Estimated by a model fitted to DFT

Zr (10-11) (P6_3/mmc)/Ag2SO4 (001) (Fddd) stack by surrogate r2SCAN+rVV10 (remark: this method failed a lab check: work of separation) → work of separation 3.68 J/m2
Ti6Ge5 (010) (Ibam)/Zr5Te4 (110) (I4/m) stack by surrogate r2SCAN+rVV10 → work of separation 1.49 J/m2
LaYO3 (001) (Pnma)/NaO (10-10) (P-62m) stack by surrogate r2SCAN+rVV10 → work of separation 1.84 J/m2
ZnGa2O4 (111) (Fd-3m)/MoTe2 (0001) (P6_3/mmc) stack by surrogate r2SCAN+rVV10 → work of separation 0.63 J/m2
W (100) (Im-3m)/Re (10-10) (P6_3/mmc) stack by surrogate r2SCAN+rVV10 → work of separation 5.79 J/m2
NaLuS2 (10-14) (R-3m)/PtP2 (100) (Pa-3) stack by surrogate r2SCAN+rVV10 → work of separation 0.83 J/m2
CoSi2 (111) (Fm-3m)/Sb2Te (0001) (P-3m1) stack by surrogate r2SCAN+rVV10 → work of separation 0.81 J/m2
Pd (111)/Zr-terminated orthorhombic perovskite-type CaZrO3 (010) stack by surrogate r2SCAN+rVV10 (remark: this method failed a lab check: a work of adhesion's change between two substrates) → work of separation 1.49 J/m2
Ta (110) (Im-3m)/Sr3BiN (110) (Pm-3m) stack by surrogate r2SCAN+rVV10 (remark: this method failed a lab check: work of separation) → work of separation 0.95 J/m2
SrTl (110) (Pm-3m)/InTe (100) (Fm-3m) stack by surrogate r2SCAN+rVV10 → work of separation 1.11 J/m2
Rh (100) (Fm-3m)/NiAs (10-10) (P6_3/mmc) stack by surrogate r2SCAN+rVV10 → work of separation 3.5 J/m2
V8N (100) (P4_2/mnm)/YSi2 (001) (I4_1/amd) stack by surrogate r2SCAN+rVV10 → work of separation 4.01 J/m2
Ni3Se2 (01-12) (R32)/W5Si3 (110) (I4/mcm) stack by surrogate r2SCAN+rVV10 → work of separation 2.36 J/m2
Na (110) (Im-3m)/BAs (111)B (F-43m) stack by surrogate r2SCAN+rVV10 (remark: this method failed a lab check: work of separation) → work of separation 1.65 J/m2
Pt (111) (Fm-3m)/Zr (10-10) (P6_3/mmc) stack by surrogate r2SCAN+rVV10 → work of separation 5.73 J/m2
ZrTe (11-20) (P-6m2)/PrMg (100) (Pm-3m) stack by surrogate r2SCAN+rVV10 → work of separation 1.69 J/m2